Machine-learning estimates.

## ZrNCl monolayer in contact with Ir (100)
ML-r2SCAN+rVV10 with HSE06 band edges results
remark: this method failed a lab check
n-type Schottky barrier: 0.5 eV

## monolayer MoSi2N4 on Tl(0001)
ML-r2SCAN+rVV10 with HSE06 band edges results
remark: this method failed a lab check
n-type Schottky barrier: 0.0 eV

## monolayer WSi2N4 on Ca2N
ML-r2SCAN+rVV10 with HSE06 band edges results
remark: this method failed a lab check
n-type Schottky barrier: 0.2 eV

## MoS₂ monolayer in contact with HfN (100)
ML-r2SCAN+rVV10 with HSE06 band edges results
remark: this method failed a lab check
n-type Schottky barrier: 0.3 eV

## phosphorene monolayer in contact with TiN (100)
ML-r2SCAN+rVV10 with HSE06 band edges results
remark: this method failed a lab check
n-type Schottky barrier: 0.1 eV

## h-BN monolayer in contact with Ru (10-11)
ML-r2SCAN+rVV10 with HSE06 band edges results
remark: this method failed a lab check
n-type Schottky barrier: 2.4 eV

## BiOBr monolayer in contact with 1T-TaSe₂
ML-r2SCAN+rVV10 with HSE06 band edges results
remark: this method failed a lab check
n-type Schottky barrier: 0.2 eV

## monolayer PbI2 on Cr(110)
ML-r2SCAN+rVV10 with HSE06 band edges results
remark: this method failed a lab check
n-type Schottky barrier: 1.0 eV